Si0.66Al0.25Ti0.09O1.34N0.356 glass was studied in ML-r2SCAN (remark: a learned potential made the glass), where its formation energy equals -2.52 eV atom⁻¹.

As40Ge10Se42Te8 glass was studied in ML-r2SCAN+D3 (remark: a learned potential made the glass), where its formation energy equals -0.02 eV atom⁻¹.

Within ML-r2SCAN+D3, amorphous Ge24As15Te5Se56 (remark: a learned potential made the glass) is found to have a formation energy of -0.10 eV atom⁻¹.

amorphous Se72Sr28 oxide was studied in ML-r2SCAN (remark: a learned potential made the glass), where its formation energy equals -1.89 eV atom⁻¹.

amorphous Si63Mg37 oxide was studied in ML-r2SCAN (remark: a learned potential made the glass), where its formation energy equals -2.92 eV atom⁻¹.

Within ML-r2SCAN+D3, Sn26Sb24S34Se16 glass (remark: a learned potential made the glass) is found to have a formation energy of -0.22 eV atom⁻¹.

Within ML-r2SCAN, Si0.46Y0.4Al0.14O0.976N0.503 glass (remark: a learned potential made the glass) is found to have a formation energy of -2.64 eV atom⁻¹.

amorphous Si18Ga18Se64 was studied in ML-r2SCAN+D3 (remark: a learned potential made the glass), where its formation energy equals -0.46 eV atom⁻¹.

68.1TiO2–27.2SiO2–4.7Sc2O3 glass (mol%) was studied in ML-r2SCAN (remark: a learned potential made the glass), where its formation energy equals -2.95 eV atom⁻¹.

Within ML-r2SCAN+D3, Ge16Sb15Se61As8 glass (remark: a learned potential made the glass) is found to have a formation energy of -0.16 eV atom⁻¹.

Within ML-r2SCAN+D3, Si39Ga16Se29S16 glass (remark: a learned potential made the glass) is found to have a formation energy of -0.33 eV atom⁻¹.

amorphous Ge20Cr11Te43Se26 was studied in ML-r2SCAN+D3 (remark: a learned potential made the glass), where its formation energy equals -0.14 eV atom⁻¹.

Within ML-r2SCAN+D3, As12Ga11Se77 glass (remark: a learned potential made the glass) is found to have a formation energy of -0.11 eV atom⁻¹.

Within ML-r2SCAN+D3, Sb28Ge16S56 glass (remark: a learned potential made the glass) is found to have a formation energy of -0.20 eV atom⁻¹.

Within ML-r2SCAN+D3, amorphous Ge21Ga9Te70 (remark: a learned potential made the glass) is found to have a formation energy of -0.01 eV atom⁻¹.

Si0.52Y0.25Ta0.12Ti0.11O1.049N0.59 glass was studied in ML-r2SCAN (remark: a learned potential made the glass), where its formation energy equals -2.44 eV atom⁻¹.